Properties predicted by machine learning for real and hypothetical materials (not simulated directly)

ML-r2SCAN+rVV10 shifted to the HSE06 gap predicts that SnAl$_{2}$Na$_{2}$Rb$_{2}$Cl$_{14}$ (P$\bar{1}$, triclinic) has a direct absorption at 589 nm of 0.0 per μm. ML-r2SCAN+rVV10 shifted to the HSE06 gap predicts that SnBeAg$_{2}$Te$_{4}$ (I$\bar{4}$, tetragonal) has a direct absorption at 589 nm of 20.0 per μm. ML-r2SCAN shifted to the HSE06 gap with spin–orbit coupling gives PbK (Cmce, orthorhombic) a direct absorption at 589 nm of 59.9 per μm. ML-r2SCAN+rVV10 shifted to the HSE06 gap predicts that Na2TiPoS2 (Pmm2) has a direct absorption at 589 nm of 21.8 per μm. ML-r2SCAN+rVV10 shifted to the HSE06 gap predicts that HgMgS2 (I-42d) has a direct absorption at 589 nm of 0.4 per μm. ML-r2SCAN shifted to the HSE06 gap predicts that IrLiCs$_{2}$F$_{6}$ (Fm$\bar{3}$m, cubic) has a direct absorption at 589 nm of 0.0 per μm. ML-r2SCAN+rVV10 shifted to the HSE06 gap gives NiLa$_{6}$Ra$_{2}$ClO$_{11}$ (P$\bar{1}$, triclinic) a direct absorption at 589 nm of 0.0 per μm. ML-r2SCAN+rVV10 shifted to the HSE06 gap gives ZnIn2SiP4 (I-42m) a direct absorption at 589 nm of 0.3 per μm. ML-r2SCAN+rVV10 shifted to the HSE06 gap gives C11H8IN3O2 (P-1) a direct absorption at 589 nm of 0.0 per μm. ML-r2SCAN shifted to the HSE06 gap predicts that AgCuBeBr$_{2}$F$_{2}$ (P$\bar{1}$, triclinic) has a direct absorption at 589 nm of 0.0 per μm. ML-r2SCAN+U shifted to the HSE06 gap predicts that Mn$_{6}$SrO$_{12}$ (C2/m, monoclinic) has a direct absorption at 589 nm of 3.6 per μm. ML-r2SCAN shifted to the HSE06 gap predicts that KLiCdH4 (Cmcm) has a direct absorption at 589 nm of 0.0 per μm. ML-r2SCAN shifted to the HSE06 gap gives ScLaNa$_{2}$S$_{4}$ (P2/m, monoclinic) a direct absorption at 589 nm of 0.0 per μm. ML-r2SCAN shifted to the HSE06 gap predicts that Ti$_{2}$Mg$_{4}$Y$_{2}$Sr$_{2}$S$_{13}$ (P1, triclinic) has a direct absorption at 589 nm of 0.3 per μm. ML-r2SCAN shifted to the HSE06 gap gives BiP$_{3}$O$_{9}$ (P2$_{1}$/m, monoclinic) a direct absorption at 589 nm of 0.0 per μm. ML-r2SCAN+rVV10 shifted to the HSE06 gap gives C$_{4}$H$_{6}$F$_{4}$Li$_{2}$N$_{2}$O$_{11}$Se$_{4}$ (P$\bar{1}$, triclinic) a direct absorption at 589 nm of 0.0 per μm. ML-r2SCAN+rVV10 shifted to the HSE06 gap gives C$_{9}$H$_{8}$CuN$_{4}$O$_{3}$ (P$\bar{1}$, triclinic) a direct absorption at 589 nm of 0.0 per μm. ML-r2SCAN+rVV10 shifted to the HSE06 gap predicts that Na3La3HfSe8 (R-3m) has a direct absorption at 589 nm of 0.0 per μm. ML-r2SCAN shifted to the HSE06 gap gives Ta$_{2}$Cd$_{2}$O$_{7}$ (Cmcm, orthorhombic) a direct absorption at 589 nm of 0.0 per μm. ML-r2SCAN shifted to the HSE06 gap gives TaK$_{3}$O$_{2}$S$_{2}$ (P2$_{1}$/c, monoclinic) a direct absorption at 589 nm of 0.0 per μm. ML-r2SCAN shifted to the HSE06 gap predicts that AgGa$_{2}$O$_{6}$V (C2/c, monoclinic) has a direct absorption at 589 nm of 0.0 per μm. ML-r2SCAN+rVV10 shifted to the HSE06 gap predicts that TaRbC$_{2}$O$_{2}$F$_{8}$ (Cm, monoclinic) has a direct absorption at 589 nm of 0.0 per μm. ML-r2SCAN+rVV10 shifted to the HSE06 gap predicts that BiH$_{6}$C$_{2}$O$_{2}$F$_{3}$ (P$\bar{1}$, triclinic) has a direct absorption at 589 nm of 0.0 per μm. ML-r2SCAN+rVV10 shifted to the HSE06 gap gives YBi3O4I4 (Pmm2) a direct absorption at 589 nm of 0.0 per μm. ML-r2SCAN+rVV10 shifted to the HSE06 gap predicts that CsNO$_{3}$XeCl$_{2}$ (Pnma, orthorhombic) has a direct absorption at 589 nm of 0.0 per μm. ML-r2SCAN+U shifted to the HSE06 gap predicts that FeCu$_{2}$K$_{3}$O$_{6}$ (C2/m, monoclinic) has a direct absorption at 589 nm of 0.0 per μm. ML-r2SCAN+rVV10 shifted to the HSE06 gap gives Ge11H10Cl2N2NiO (P-1) a direct absorption at 589 nm of 1.4 per μm. ML-r2SCAN shifted to the HSE06 gap predicts that Cs$_{2}$HgSe$_{2}$O$_{6}$ (R$\bar{3}$m, rhombohedral) has a direct absorption at 589 nm of 0.0 per μm. ML-r2SCAN shifted to the HSE06 gap predicts that Mo$_{5}$Cu$_{2}$Y$_{2}$N$_{10}$ (P2$_{1}$, monoclinic) has a direct absorption at 589 nm of 17.4 per μm. ML-r2SCAN+rVV10 shifted to the HSE06 gap gives SnHF$_{5}$ (C2/c, monoclinic) a direct absorption at 589 nm of 0.0 per μm. ML-r2SCAN+rVV10 shifted to the HSE06 gap gives S$_{5}$H$_{15}$B$_{10}$ClO$_{2}$ (I$\bar{4}$, tetragonal) a direct absorption at 589 nm of 0.0 per μm. ML-r2SCAN+rVV10 shifted to the HSE06 gap gives CaSr$_{2}$Se$_{3}$ (Fddd, orthorhombic) a direct absorption at 589 nm of 0.0 per μm.